Surrogate-model predictions

Within ML-estimated r2SCAN+rVV10, WC (10-10) on Hf3Al3C5 (0001) is found to have a work per unit area to separate the interface into two free surfaces of 4.41 J/m^2. P63/mmc TlInS2(10-10) on Cmc21 K2Se3(010) was studied in ML-estimated r2SCAN+rVV10, where its work per unit area to separate the interface into two free surfaces equals 0.56 J/m^2. Within ML-estimated r2SCAN+rVV10, Ba3As2O8 (0001) on rhombohedral Ga2O3 (0001) is found to have a work per unit area to separate the interface into two free surfaces of 1.3 J/m^2. Within ML-estimated r2SCAN+rVV10, cubic CdS (100) on CaZrO3 (010) is found to have a work per unit area to separate the interface into two free surfaces of 1.18 J/m^2.